# ML estimates for real and hypothetical materials (not first-principles results)

Calculations on MgSrBaAsSb (space group No. 36) with ML-r²SCAN+rVV10 yield a highest phonon frequency of 276 cm-1.